Rough figures, taken from calculations and perturbed at random

monoclinic ZrO2, Ge on Zr's site next to Hf on Zr's site by approximate HSE06 -> fixed-charge binding energy (q = -2) 0.1 eV
wurtzite GaN, single Be atom replacing Ga as a nearest neighbour of a vacancy left by a missing Ga atom by approximate HSE06 (remark: Be_Ga–v_Ga can rearrange into a lower defect) -> equilibrium binding energy at mid-gap 0.22 eV
polar orthorhombic HfO2, Sr on Hf's site next to Ta on Hf's site by approximate HSE06 (remark: the host may rearrange around Sr_Hf–Ta_Hf(+2); the host may rearrange around Sr_Hf(+1)) -> charge-conserving binding energy for Sr_Hf(+1) + Ta_Hf(+1) → Sr_Hf–Ta_Hf(+2) 0.19 eV
4H-SiC, Si_C substitutional defect and a single N interstitial on neighbouring sites by approximate HSE06 (remark: Si_C–N_i(+3) can rearrange into a lower defect; Si_C–N_i can rearrange into a lower defect; N_i can rearrange into a lower defect) -> Fermi-level-dependent binding energy at the valence band's top 2.87 eV
cubic GaAs, N on As's site next to interstitial Li by approximate HSE06 -> binding energy with pair and constituents neutral 0.03 eV
wurtzite AlN, B occupying one Al site immediately neighbouring Ca occupying one Al site by approximate HSE06 -> reaction energy gain for B_Al(0) + Ca_Al(0) → B_Al–Ca_Al(0) 1.01 eV
silicon, nearest-neighbour pair of one N atom in an interstitial position and the Sn-on-Si substitution by approximate HSE06 -> binding energy for E_F pinned at the conduction band's bottom 0.4 eV